Rb₂PtPo₂ (space group No. 71) by ML-G₀W₀@HSE06 with spin-orbit coupling => estimated electronic band gap 1.3 eV
Y2VO4(PO4) (space group I-4m2) by ML-r²SCAN => average electron effective mass 2.0 m_0
film of ZrNi₂Si₂ on ZnO(101̄0) by ML-r2SCAN with HSE06 band edges (remark: this method failed a lab check) => ΦBn -0.3 eV
MgO(100) (Fm3̄m)/AlO₂H(100) (Pnma) heterojunction by ML-r2SCAN+rVV10 with HSE06 band edges => valence band offset Ev(film) − Ev(substrate) 1.3 eV
In0.375Ga0.625As/Al0.3125Ga0.6875As on Ge(110) by ML-HSE06 with spin–orbit coupling (remark: this method failed a lab check) => valence band offset Ev(first layer) − Ev(second layer) 0.4 eV
BaAl₂Ge (space group No. 59) by ML-GGA-PBEsol => electron-phonon resistivity at 300 K 43 μΩ cm
GdZrNi₄B₄ (space group No. 123) by ML-r²SCAN => estimated electronic band gap 0.0 eV
Sc₄CS₃ (space group No. 13) by ML-r²SCAN => electron-phonon resistivity at 300 K 27 μΩ cm